Machine-learning estimates, not calculations

GaP(110)/CdBr₂(0001) / ML-r2SCAN+rVV10 / work of interfacial separation: 0.16 J m-2
NdB₆(111)/Li₂PdO₂(011) / ML-r2SCAN+rVV10 (remark: this method failed a lab check: work of separation) / work of interfacial separation: 1.08 J m-2
BaAg₂(011)/Li(100) / ML-r2SCAN+rVV10 / work of interfacial separation: 0.89 J m-2
PtTe₂(0001)/ZrMo₂(111) / ML-r2SCAN+rVV10 / work of interfacial separation: 2.73 J m-2